## a-Se0.47Ta0.34As0.12S0.07
ML-r2SCAN results
remark: a learned potential made the glass
static k value: 16.5

## PtCoB2(116) slab (I41/amd, tetragonal)
ML-r2SCAN results
γ_surf: 1.44 J/m2

## ULi2RbBr6 (R3, rhombohedral)
ML-HSE06 results
estimated Eg: 3.31 eV

## Zn3Pt (P63/mmc, hexagonal)
ML-r2SCAN results
plasma frequency: 7.35 eV

## Bi3GdO6 (Cm, monoclinic)
ML-r2SCAN+rVV10 results
G-modulus: 29.7 GPa

## TiPt4 (Imma)
ML-r2SCAN results
estimated Eg: 0.00 eV

## CdSe–InAs heterointerface (substrate: GaSb(110))
ML-HSE06 with spin–orbit coupling results
remark: this method failed a lab check
VBO (first layer − the second layer): -0.82 eV

## CoPdSr (P-3m1, trigonal)
ML-r2SCAN results
E_form: -0.18 eV per atom

## In2Y11Ge6N19 (P1, triclinic)
ML-r2SCAN results
compression modulus: 137 GPa

## Sn2Ag6V3Na9P10O40 (P-1, triclinic)
ML-r2SCAN+U results
mh: 18.2 m0

## CuNi2 (Immm, orthorhombic)
ML-HSE06 results
estimated Eg: 0.00 eV

## V2CaBaO7 (Pnma, orthorhombic)
ML-TASK results
estimated Eg: 4.00 eV

## Pm-3m NiAl(110) on Pm-3m PbTiO3(110)
ML-r2SCAN+rVV10 results
remark: this method failed a lab check
separation work: 1.52 J/m2

## a-Se0.43S0.24As0.2Ge0.13
an ML model of a learned potential results
density (d): 3.59 g/cm3

## Zr3La on amorphous SiO2
ML-r2SCAN results
remark: a learned potential made the glass; this method failed a lab check
effective work function (EWF): 3.25 eV

## HfCrSbO6(100) slab (P42nm, tetragonal), from the bulk band edges
ML-r2SCAN results
VBM depth below vacuum: 7.59 eV